Estimates from a network trained on simulations for materials that may not exist (not simulated directly):

At the ML-r2SCAN level, amorphous HfSiO4 covered by crystalline Ir3Zn (remark: a learned potential made the glass) shows a rigid work of separation of 0.82 J m⁻².
According to ML-r2SCAN, amorphous SiO2 covered by Sr3Fe (remark: a learned potential made the glass) has a rigid work of separation of 2.81 J m⁻².